Surrogate-model predictions

Crystal, Space group, System, Theory, Remark, Result
cubic scandium(III) oxide (Sc2O3), Ia-3, "Mn_i diffusion, bixbyite, +1 charge state", ML-predicted r²SCAN, -, migration barrier 0.98 eV
monoclinic hafnium dioxide, -, defect pair of substitutional Ta on the Hf site and substitutional Sc on the Hf site (Ta_Hf–Sc_Hf), surrogate HSE, -, binding energy of the complex (positive = bound) for Sc_Hf (q = -1) + Ta_Hf (q = -1) ⇌ (Sc_Hf-Ta_Hf) (q = -2) -0.15 eV
trigonal germanium oxide (GeO2), P3121, "Sb_i diffusion, α-quartz, -1 charge state", ML-predicted r²SCAN, -, migration barrier 1.17 eV
4H-silicon carbide, P63mc, defect pair of substitutional Al on the Si site and substitutional Al on the C site (Al_Si–Al_C), surrogate HSE, shallow levels aren't counted, charge-state transition level (0/-) referenced to the VBM 1.58 eV
2H-tungsten disulphide, -, defect pair of substitutional Ti on the W site and substitutional Ta on the W site (Ti_W–Ta_W), ML-estimated HSE, -, binding energy of the complex (positive = bound) for Ta_W (q = -1) + Ti_W (q = 0) ⇌ (Ta_W-Ti_W) (q = -1) -0.05 eV
beta-Ga2O3, C2/m, Ti on Ga's site next to interstitial H, ML-HSE, -, binding energy of the complex (positive = bound) for EF = Ev + Eg/2 -0.39 eV
α-aluminium oxide, -, defect pair of Cu at an interstitial site and substitutional Be on the Al site (Cu_i–Be_Al), ML-estimated HSE, shallow levels aren't counted, charge-state transition level (+/0) referenced to the VBM 3.41 eV
aluminum nitride (AlN), -, defect pair of Be at an interstitial site and substitutional Zr on the Al site (Be_i–Zr_Al), surrogate HSE, shallow levels aren't counted, charge-state transition level (0/-) referenced to the VBM 5.14 eV
monoclinic zirconium oxide, -, defect pair of substitutional Sc on the Zr site and substitutional Fe on the Zr site (Sc_Zr–Fe_Zr), ML-HSE, -, binding energy of the complex (positive = bound) for Fe_Zr (q = 0) + Sc_Zr (q = -1) ⇌ (Fe_Zr-Sc_Zr) (q = -1) 0.12 eV
C-type yttrium(III) oxide, -, defect pair of substitutional Sn on the Y site and substitutional N on the O site (Sn_Y–N_O), ML-HSE, -, binding energy of the complex (positive = bound) for N_O (q = -1) + Sn_Y (q = -1) ⇌ (N_O-Sn_Y) (q = -2) 0.18 eV
diamond (carbon), -, defect pair of Ni at an interstitial site and a substitutional Na atom (Ni_i–Na_C), ML-predicted HSE, shallow levels aren't counted, charge-state transition level (0/-) referenced to the VBM 2.41 eV
wurtzite GaN, P63mc, Hf on Ga's site next to interstitial H, ML-HSE, -, binding energy of the complex (positive = bound) for Hf_Ga (q = +1) + H_i (q = +1) ⇌ (Hf_Ga-H_i) (q = +2) -0.27 eV
cubic indium sesquioxide (In2O3), Ia-3, "diffusion of the Ta_In-V_In complex, bixbyite, -1 charge state", estimated r²SCAN, -, migration barrier 3.18 eV
c-boron arsenide, -, defect pair of substitutional Ni on the B site and an As antisite on the B site (Ni_B–As_B), surrogate HSE, -, binding energy of the complex (positive = bound) for As_B (q = +1) + Ni_B (q = -1) ⇌ (As_B-Ni_B) (q = 0) 0.51 eV
molybdenite (molybdenum(IV) sulfide), P63/mmc, defect pair of interstitial S and O at an interstitial site (S_i–O_i), ML-predicted HSE, -, binding energy of the complex (positive = bound) for EF = Ev + Eg/2 0.44 eV
monoclinic IGZO (InGaZnO4), P2/m, "defect pair of substitutional Ti on the In site and a Ga antisite on the O site (Ti_In–Ga_O), ordered alloy phase", estimated HSE, shallow levels aren't counted, charge-state transition level (6+/4+) referenced to the VBM 0.81 eV
zinc telluride (ZnTe), -, "Cr_i diffusion, +2 charge state", estimated r²SCAN, -, migration barrier 0.74 eV
beta-silicon nitride, -, defect pair of substitutional Ti on the Si site and substitutional Na on the Si site (Ti_Si–Na_Si), surrogate HSE, shallow levels aren't counted, charge-state transition level (-/2-) under the CBM 3.56 eV
hexagonal La2O3, P-3m1, I on O's site next to a vacancy of La, ML-predicted HSE, -, binding energy of the complex (positive = bound) for neutral defects 7.04 eV
zircon (ZrSiO4), -, defect pair of K at an interstitial site and substitutional F on the O site (K_i–F_O), estimated HSE, -, binding energy of the complex (positive = bound) for F_O (q = -1) + K_i (q = +1) ⇌ (F_O-K_i) (q = 0) 0.96 eV
silicon (Si), -, defect pair of a substitutional Sn atom and a substitutional Ag atom (Sn_Si–Ag_Si), estimated HSE, shallow levels aren't counted, charge-state transition level (+/0) referenced to the VBM 0.2 eV
LaAlO3, R-3c, "Cr migration by the interstitial mechanism, rhombohedral, charge +3", estimated r²SCAN, -, migration barrier 2.22 eV
rutile TiO2, P42/mnm, Ba on Ti's site next to W on Ti's site, estimated HSE, -, binding energy of the complex (positive = bound) for neutral defects 4.17 eV
c-boron nitride, -, defect pair of Cr at an interstitial site and Cr at an interstitial site (Cr_i–Cr_i), ML-HSE, -, binding energy of the complex (positive = bound) for Cr_i (q = 0) + Cr_i (q = 0) ⇌ (Cr_i-Cr_i) (q = 0) 2.26 eV
Ag, Fm-3m, "Pt migration by the vacancy mechanism, fcc, on Ag's site, paired with a vacancy of Ag", ML-r²SCAN, -, migration barrier 1.04 eV
zinc-blende GaSb, F-43m, Be on Ga's site next to interstitial Li, ML-estimated HSE, -, binding energy of the complex (positive = bound) for EF = Ev + Eg/2 0.26 eV
aluminum arsenide (AlAs), -, defect pair of N at an interstitial site and substitutional Ba on the Al site (N_i–Ba_Al), estimated HSE, -, binding energy of the complex (positive = bound) for Ba_Al (q = -1) + N_i (q = -1) ⇌ (Ba_Al-N_i) (q = -2) -0.21 eV
alpha-quartz silicon dioxide, P3221, defect pair of Na at an interstitial site and substitutional Fe on the Si site (Na_i–Fe_Si), estimated HSE, -, binding energy of the complex (positive = bound) for EF = Ev + Eg/2 1.26 eV
germanium (Ge), -, defect pair of a substitutional Zn atom and a substitutional Si atom (Zn_Ge–Si_Ge), ML-estimated HSE, -, "binding energy of the complex (positive = bound) for p-type limit, EF = Ev -0.05 eV"
gallium(III) arsenide (GaAs), -, "S_i diffusion, +1 charge state", ML-estimated r²SCAN, -, migration barrier 0.97 eV
YF3, Pnma, "Cr migration by the interstitial mechanism, orthorhombic, charge +2", ML-HSE, -, migration barrier 1.51 eV
monoclinic HZO (HfZrO4), Pc, "defect pair of interstitial Zr and substitutional Mn on the Hf site (Zr_i–Mn_Hf), ordered alloy phase", ML-estimated HSE, -, binding energy of the complex (positive = bound) for Mn_Hf (q = -1) + Zr_i (q = +4) ⇌ (Mn_Hf-Zr_i) (q = +3) 1.94 eV